Machine-learning estimates for materials that may not exist (not calculations)

We ran ML-r2SCAN+U on the (001) face of triclinic BeNa3O3 (P-1, #2) (from the bulk band edges) and found that its E_vac − E_VBM is 3.07 eV.

We ran ML-r²SCAN on the (010) face of monoclinic Ga2Ca3N4 (P2_1/c, #14) (from the bulk band edges) and found that its E_vac − E_VBM is 3.70 eV.